# Values estimated by a neural network for possibly hypothetical materials

When CuPd(110)/hafnium oxide (001) (tetragonal zirconia structure) is calculated with ML-r2SCAN+rVV10 with HSE06 band edges, the electron barrier is 2.07 eV.
We ran ML-r2SCAN0 on monoclinic HfTiPoO₆ (Cm, No. 8) and found that its static dielectric constant is 37.8.
When the (001) surface of tetragonal Ac₅NaTe₄ (I4/m, No. 87) is calculated with ML-r2SCAN+rVV10, the work function is 2.49 eV.
When rhombohedral Ba₂PtInO₆ (R3̄m, No. 166) is calculated with ML-HSE06, the predicted band gap is 0.05 eV.
When Hf2RhZn (P21/m) is calculated with ML-r²SCAN, the plasma frequency is 3.11 eV.
We ran ML-r2SCAN+rVV10 with HSE06 band edges on magnesium chloride (0001) (P3̄m1) with a sodium bromide (100) (Fm3̄m) overlayer and found that its valence offset (film less substrate) is 2.19 eV.
When a bilayer of Ga₂Te₅ is calculated with ML-r2SCAN+rVV10 (remark: this method failed a lab check), the work of separation is 0.280 J/m².
We ran ML-r2SCAN with HSE06 band edges on In_Sn in tetragonal Ag₂MgSnS₄ (I4̄, No. 82) (in the growth that favours it most) (remark: further charges may be stable) and found that its formation energy with Fermi level in mid gap is 0.50 eV.
When orthorhombic La₂Y₃Se₅ (Cmc2₁, No. 36) is calculated with ML-r2SCAN+rVV10, the predicted band gap is 0.00 eV.
When the (010) surface of monoclinic Mg₂ZnTe₃ (Cc, No. 9) is calculated with ML-r²SCAN, the ionization energy is 5.92 eV.
We ran ML-HSE06 on Mg_Bi in triclinic Bi₂S₆O₂₁ (P1̄, No. 2) (remark: further charges may be stable) and found that its transition level above valence band (0/-1) is 0.85 eV.
We ran ML-r2SCAN+rVV10 with HSE06 band edges on copper(111)/calcium zirconate (001) (orthorhombic perovskite type) and found that its electron barrier is 1.91 eV.
When amorphous silicon zirconium aluminum oxynitride (Si₀.₅₉Zr₀.₂₄Al₀.₁₇O₀.₅₅₅N₀.₉₀₆) is calculated with ML-r2SCAN+rVV10 (remark: a learned potential made the glass), the Young's modulus is 169 GPa.
We ran ML-r²SCAN on amorphous Ti77Mo16Pd7 (remark: a learned potential made the glass) and found that its formation energy is 0.03 eV/atom.
We ran ML-r²SCAN on tetragonal Pd₅NiSe (P4/mmm, No. 123) and found that its predicted band gap is 0.00 eV.
When the (0001) surface of LiCdZn2(BO3)2F (P-31c) (from the bulk band edges) is calculated with ML-HSE06, the ionization energy is 8.07 eV.
We ran ML-r²SCAN on Co₃Sc on top of a-Al₂O₃ (remark: a learned potential made the glass; this method failed a lab check) and found that its effective work function is 3.72 eV.
When amorphous Ta1O1.82N0.45 on GaN is calculated with ML-r2SCAN with hybrid band edges (remark: a learned potential made the glass; this method failed a lab check), the electron barrier is 0.81 eV.
When As2O3 (P21/c) (temperature: 300) is calculated with ML-r2SCAN+rVV10, the mean lattice thermal conductivity with one isotope of each element at 300 K by the Boltzmann equation in r2SCAN is 2.04 W/(m K).
When monoclinic Sr₇In₂Se₆F₈ (C2/m, No. 12) is calculated with ML-HSE06, the electronic permittivity is 4.32.
We ran an ML model of a learned potential on amorphous Ga10As8S82 and found that its density is 2.42 g/cm³.
When In0.8125Ga0.1875As0.5P0.5/Al0.125Ga0.875As0.8125Sb0.1875 on AlAs0.375Sb0.625(001) is calculated with ML-HSE06 + SOC (remark: this method failed a lab check), the hole barrier from the first layer into the second is -0.41 eV.
We ran ML-r2SCAN+rVV10 on a bilayer of SnH (remark: this method failed a lab check) and found that its work of separation is 0.279 J/m².
We ran ML-r2SCAN with hybrid band edges on a-Sc₀.₈Nd₀.₂O₁.₂₉N₀.₁₄ on monolayer molybdenum diselenide (remark: a learned potential made the glass; this method failed a lab check; 4f levels left out) and found that its electron barrier is 2.67 eV.